Surrogate-model predictions for materials that may not exist.

With ML-r²SCAN, we obtain for Cl7P10I [P-31m] a hole mass of 3.2 m_e.
With ML-r²SCAN, we obtain for BiAsS3 [Pnma] an electronic permittivity by r2SCAN of 12.
Calculations on Nb₀.₇Hf₀.₃O₂.₃₅ on gallium nitride with ML-r²SCAN with hybrid band edges (remark: a learned potential made the glass; this method failed a lab check) yield an electron barrier of 0.9 eV.
With ML-r²SCAN+rVV10, we obtain for ZrRu(100) on top of PaAs(100) (remark: this method failed a lab check) a work of separation of 3.7 J/m².